Estimates, from a fitted model

# ML-estimated volume per atom [Å³]; ML-estimated shear modulus [GPa]; ML-estimated bulk modulus [GPa]; ML-estimated energy of formation [eV per atom]
Cs5.76K0.24NiSe4, 41.0, 6.7, 16, -1.13
PrMg2Co, 22.2, 20.2, 51, -0.13
K2LiNbS4, 26.5, 8.5, 19, -1.37
Na7NbAs4, 25.2, 14.4, 26, -0.59
BiO, 17.99, 29.5, 72, -1.03
P21/c VAs2Ni2O9, 11.56, 52, 90, -1.62
TiNiBi, 18.45, 50, 110, -0.32
Nb4SiTe2, 20.0, 57, 100, -0.52
Ba5Pb3, 43.5, 12.6, 23, -0.65
Cl2O, 22.5, 5.2, 9, 0.02
K2RhSeO4F3, 15.34, 17.4, 32, -1.73
Rb3Mn2I7, 41.9, 6.1, 13, -1.25
Rb2Mg5P4, 24.6, 24.5, 36, -0.83
C2/c LiO6PSi2, 11.70, 38.9, 64, -2.80
ReTe2, 25.4, 27.1, 43, -0.13
LaFeSn, 24.0, 30.5, 65, -0.49